Learned estimates of DFT results for possibly hypothetical materials:

We ran ML-DD-RSH-CAM on W on Te's site in ZnWTeO6 in P21212 (remark: further charges may be stable) and found that its transition level above valence band (+1/0) is 3.7 eV.

We ran ML-HSE on selenium replacing phosphorus in orthorhombic Cd2GeP4 in Pnma (remark: further charges may be stable) and found that its transition level above valence band (+1/0) is 1.2 eV.

We ran ML-HSE on interstitial lithium in wolframite-type WZnO4 (remark: further charges may be stable) and found that its transition level above valence band (+1/0) is 4.0 eV.

We ran ML-DD-RSH-CAM on nitrogen replacing oxygen in MgSr2Ge2O7 melilite (remark: further charges may be stable) and found that its transition level above valence band (+1/0) is 2.5 eV.